Approximate values from a learned model for materials that may not exist (not simulated directly):

monolayer WSe₂ supported on TaC (100) | ML-r2SCAN+rVV10 with HSE06 band edges (remark: this method failed a lab check) | Schottky barrier to the conduction band 0.33 eV